Machine-learning estimates, not calculations

Within estimated r2SCAN+rVV10, rhombohedral ZrCl₂(0001) on SiO₂(101) [P4₁2₁2] is found to have a work of separation (WoS) of 0.36 J m⁻².
Ni(111) on GeO2(110) (rutile structure) was studied in estimated r2SCAN+rVV10 (remark: this method failed a lab check: a work of adhesion's change between two substrates), where its interfacial cleavage energy equals 1.49 J m⁻².